Output of a DFT surrogate.

According to ML-r2SCAN with HSE06's shift, amorphous Si-Y-B-O-N (cation ratio Si:Y:B = 77:18:5, N/(N+O) = 0.09) (remark: a learned potential made the glass; this method failed a lab check) has an estimated Tauc bandgap E_g of 5.93 eV.

At the ML-r2SCAN with HSE06's shift level, amorphous Si-Ca-O-N (cation ratio Si:Ca = 67:33, N/(N+O) = 0.5) (remark: a learned potential made the glass; this method failed a lab check) shows an estimated Tauc bandgap E_g of 5.01 eV.

At the ML-r2SCAN with HSE06's shift level, amorphous TaHfSiOx (Ta:Hf:Si = 82:10:8) (remark: a learned potential made the glass; this method failed a lab check) shows an estimated Tauc bandgap E_g of 4.75 eV.

At the ML-r2SCAN with HSE06's shift level, amorphous AlLaNbOx (Al:La:Nb = 61:30:9) (remark: a learned potential made the glass; this method failed a lab check) shows an estimated Tauc bandgap E_g of 4.86 eV.

According to ML-r2SCAN with HSE06's shift, amorphous Te62W23La15 oxide (remark: a learned potential made the glass; this method failed a lab check) has an estimated Tauc bandgap E_g of 3.72 eV.

At the ML-r2SCAN with HSE06's shift level, amorphous HfSiMgBaOx (Hf:Si:Mg:Ba = 81:9:5:5) (remark: a learned potential made the glass; this method failed a lab check) shows an estimated Tauc bandgap E_g of 5.61 eV.

At the ML-r2SCAN with HSE06's shift level, amorphous InSnWGaOx (In:Sn:W:Ga = 54:26:13:7) (remark: a learned potential made the glass; this method failed a lab check) shows an estimated Tauc bandgap E_g of 3.01 eV.

According to ML-r2SCAN with HSE06's shift, amorphous Ge29Se63Te8 (remark: a learned potential made the glass; this method failed a lab check) has an estimated Tauc bandgap E_g of 1.50 eV.

According to ML-r2SCAN with HSE06's shift, amorphous Ga96B4 oxynitride with 35% N (remark: a learned potential made the glass; this method failed a lab check) has an estimated Tauc bandgap E_g of 2.87 eV.

According to ML-r2SCAN with HSE06's shift, amorphous AlSiZnOx (Al:Si:Zn = 64:27:9) (remark: a learned potential made the glass; this method failed a lab check) has an estimated Tauc bandgap E_g of 5.27 eV.

According to ML-r2SCAN with HSE06's shift, amorphous Hf-La-O-N (cation ratio Hf:La = 59:41, N/(N+O) = 0.06) (remark: a learned potential made the glass; this method failed a lab check) has an estimated Tauc bandgap E_g of 4.45 eV.

According to ML-r2SCAN with HSE06's shift, amorphous B-Ga-Al-O-N (cation ratio B:Ga:Al = 48:39:13, N/(N+O) = 0.17) (remark: a learned potential made the glass; this method failed a lab check) has an estimated Tauc bandgap E_g of 4.68 eV.

At the ML-r2SCAN with HSE06's shift level, amorphous Sn–Ge–Se (22 at.% Sn, 43 at.% Ge and 35 at.% Se) (remark: a learned potential made the glass; this method failed a lab check) shows an estimated Tauc bandgap E_g of 0.45 eV.

At the ML-r2SCAN with HSE06's shift level, amorphous HfLaGeOx (Hf:La:Ge = 49:28:23) (remark: a learned potential made the glass; this method failed a lab check) shows an estimated Tauc bandgap E_g of 5.41 eV.

According to ML-r2SCAN with HSE06's shift, amorphous Si85P8Al7 oxide (remark: a learned potential made the glass; this method failed a lab check) has an estimated Tauc bandgap E_g of 7.68 eV.

According to ML-r2SCAN with HSE06's shift, amorphous ZrYZnTaOx (Zr:Y:Zn:Ta = 49:34:9:8) (remark: a learned potential made the glass; this method failed a lab check) has an estimated Tauc bandgap E_g of 5.08 eV.

At the ML-r2SCAN with HSE06's shift level, amorphous NbBaOx (Nb:Ba = 78:22) (remark: a learned potential made the glass; this method failed a lab check) shows an estimated Tauc bandgap E_g of 4.35 eV.

At the ML-r2SCAN with HSE06's shift level, amorphous TaMgOx (Ta:Mg = 78:22) (remark: a learned potential made the glass; this method failed a lab check) shows an estimated Tauc bandgap E_g of 4.75 eV.

At the ML-r2SCAN with HSE06's shift level, amorphous PZrTeOx (P:Zr:Te = 53:27:20) (remark: a learned potential made the glass; this method failed a lab check) shows an estimated Tauc bandgap E_g of 4.49 eV.

At the ML-r2SCAN with HSE06's shift level, amorphous As32Se64S4 (remark: a learned potential made the glass; this method failed a lab check) shows an estimated Tauc bandgap E_g of 1.56 eV.

At the ML-r2SCAN with HSE06's shift level, amorphous Al39Si36La25 oxide (remark: a learned potential made the glass; this method failed a lab check) shows an estimated Tauc bandgap E_g of 6.44 eV.

At the ML-r2SCAN with HSE06's shift level, amorphous SiBNaOx (Si:B:Na = 61:26:13) (remark: a learned potential made the glass; this method failed a lab check) shows an estimated Tauc bandgap E_g of 7.30 eV.

According to ML-r2SCAN with HSE06's shift, amorphous In–Te–Se (42 at.% In, 42 at.% Te and 16 at.% Se) (remark: a learned potential made the glass; this method failed a lab check) has an estimated Tauc bandgap E_g of 0.94 eV.

At the ML-r2SCAN with HSE06's shift level, amorphous Si–As–Se (45 at.% Si, 34 at.% As and 21 at.% Se) (remark: a learned potential made the glass; this method failed a lab check) shows an estimated Tauc bandgap E_g of 1.46 eV.